1. LaCuNb₂O₇Cl (Pbam, #55): ML-r²SCAN valence-band hole effective mass 5 m_0
2. Cs₂AgAu₃S₆O₂₄ (Cm, #8): ML-r2SCAN+U valence-band hole effective mass 16 m_0
3. In₃GaS₆ (R-3, #148): ML-r2SCAN+rVV10, averaged at 300 K average hole effective mass 1.4 m_0
4. MnGe2Pb6O12 (C2/m): ML-r2SCAN+rVV10 valence-band hole effective mass 9 m_0
5. Cs₂La₄O₄Te₃ (I4/mmm, #139): ML-r²SCAN valence-band hole effective mass 0.9 m_0
6. Rb₄Mn₃SnCl₁₂ (Im-3m, #229): ML-r2SCAN+rVV10 valence-band hole effective mass 1.2 m_0
7. C₁₂H₈Br₂FeO₄S₈ (P-1, #2): ML-r2SCAN+rVV10 valence-band hole effective mass 6 m_0
8. Sr3Sb2Si2Se4 (R-3m): ML-r2SCAN+rVV10 valence-band hole effective mass 0.5 m_0
9. SnCl₄·5H₂O (C2/c, #15): ML-r2SCAN+rVV10 valence-band hole effective mass 9 m_0
10. Na2VBr4 (Cmmm): ML-r2SCAN+U+rVV10 valence-band hole effective mass 12 m_0
11. K₂Cd₂Te₃ (P4₁2₁2, #92): ML-r2SCAN+rVV10 valence-band hole effective mass 0.9 m_0
12. SrAl₄O₇ (Pnna, #52): ML-r²SCAN valence-band hole effective mass 6 m_0
13. Cs2CdS2 (Ibam): ML-r2SCAN+rVV10 valence-band hole effective mass 3.0 m_0
14. RbNaScBr₅ (C2/c, #15): ML-r2SCAN+rVV10 valence-band hole effective mass 4 m_0
15. C₁₂H₈CuP₄O₂ (P2₁, #4): ML-r2SCAN+rVV10 valence-band hole effective mass 7 m_0
16. LiN₃ (Pa-3, #205): ML-HSE06 with spin-orbit coupling where it matters, averaged at 300 K, over all directions HSE06 mean hole effective mass mh* 2.3 m_0
17. NaLiZn4Si4O13 (P-1): ML-r²SCAN valence-band hole effective mass 7 m_0
18. LiHg2AlS4 (I-4): ML-r2SCAN, averaged at 300 K, over all directions average hole effective mass 1.2 m_0
19. Tl₃NpSb₃S₈ (R-3m, #166): ML-r2SCAN+rVV10 valence-band hole effective mass 0.7 m_0
20. Sr₉Al₄Ga₇Sb₈P₉ (P6₃/m, #176): ML-r²SCAN valence-band hole effective mass 0.4 m_0
21. BeGe4 (C2221): ML-r²SCAN valence-band hole effective mass 0.24 m_0
22. C₃H₄EuN₄O₃ (P2₁/c, #14): ML-r2SCAN+rVV10 valence-band hole effective mass 41 m_0
23. HNO₃ (P2₁/c, #14): ML-r²SCAN valence-band hole effective mass 10 m_0
24. LaScW2N6 (C2/c): ML-r²SCAN valence-band hole effective mass 1.6 m_0